Estimated by a model fitted to DFT

Formula  Theory  Remark  Result
Cu(001) on S-ended Ti2SC(0001) (211 MAX structure)  ML-r2SCAN+rVV10  this method has passed no lab check, and failed one on pairs that react  work of separation (WoS) 2.07 J m-2
Pt(110)/RbLuSe2(10-11) stack  ML-r2SCAN+rVV10  this method failed a lab check: work of separation  work of interfacial separation 1.33 J m-2
Cmcm Zr3AlN(010) on P-3m1 Mg3Sb2(10-11)  ML-r2SCAN+rVV10  this method failed a lab check: work of separation  work of interfacial separation 2.18 J m-2
LuRh2(111)/Cu2O(111) stack  ML-r2SCAN+rVV10  this method failed a lab check: work of separation  work of interfacial separation 3.28 J m-2
Nb5Si3(101)/NiS(10-11) stack  ML-r2SCAN+rVV10  -  work of interfacial separation 3.79 J m-2
AlP(110)/Ba2NF(10-14) stack  ML-r2SCAN+rVV10  -  work of interfacial separation 1.08 J m-2
NbB2(10-11)/Ni3Ge(110) stack  ML-r2SCAN+rVV10  -  work of interfacial separation 4.34 J m-2
Na(110) deposited on TiO2(001) (brookite structure)  ML-r2SCAN+rVV10  this method failed a lab check: a work of adhesion's change between two substrates  work of separation (WoS) 1.15 J m-2